Predictions of a model fitted to DFT for materials that may not exist.

amorphous Si67Ti14B19
functional: ML-r2SCAN meta-GGA
remark: a learned potential made the glass
energy of formation ΔEf: 0.11 eV per atom

Hf2Zr6Sb9As3S34 (P21/m)
functional: ML-r2SCAN+rVV10
remark: without LO-TO splitting
highest-frequency Γ mode without LO–TO splitting: 399 cm⁻¹

BaCu(SeO3)2 (P-421m, no. 113)
functional: ML-r2SCAN meta-GGA
ion-clamped dielectric constant (r²SCAN): 3.47

Pd2TaGe (Fm-3m), (110) surface
functional: ML-r2SCAN meta-GGA
surface formation energy: 1.10 J m⁻²

Sc2VN3(0001) surface (P-3m1, no. 164)
functional: ML-r2SCAN meta-GGA
WF: 3.58 eV

Ge3P4 (P-43m, no. 215)
functional: ML-r2SCAN meta-GGA
electronic part of the relative permittivity (εel): 14.3

BiSc0.5In0.5O3–K0.5Ag0.5NbO3 heterointerface, (001) orientation, at the in-plane lattice constant of KTaO3
functional: an ML model of a dielectric-dependent hybrid + SOC
remark: this method failed a lab check
conduction band step from the first layer to the second layer: -1.37 eV

CaNp2Te8Se2 (P-4m2, no. 115)
functional: ML-r2SCAN, from the Fermi surface
mean plasma energy ħω_p: 5.77 eV

MnC8(310) surface (I4/mmm, no. 139)
functional: ML-RPBE
ΔE_H (RPBE): -0.20 eV

GaP0.25Sb0.75/In0.25Al0.75P on In0.1875Ga0.8125P(001)
functional: ML-HSE06 + SOC
remark: this method failed a lab check
valence band step from the second layer to the first layer: 1.85 eV

CeClF2 (Cmcm)
functional: ML-r2SCAN+U
electron band mass: 29 m₀

glassy aluminum yttrium silicon oxide (Y/(Al+Y+Si) = 0.33, Si/(Al+Y+Si) = 0.2)
functional: an ML model of a learned potential
volumetric mass density: 3.63 g/cm^3

CoSn3O7 (P2/c), Sn migration by the interstitial mechanism, charge: 2, path: the easiest
functional: ML-r2SCAN on a learned potential's paths
E_mig: 1.27 eV

bilayer NiI2O6
functional: ML-r2SCAN+rVV10
remark: this method failed a lab check
reversible work of separation per unit interface area: 0.752 J m⁻²

glassy Se-As-Ga (34 at.% As and 18 at.% Ga, balance Se)
functional: ML-r2SCAN+D3
remark: a learned potential made the glass
per-atom formation energy: -0.24 eV per atom

GeSnFe4O8(100) surface (F-43m, no. 216)
functional: ML-r2SCAN meta-GGA
surface formation energy: 0.79 J m⁻²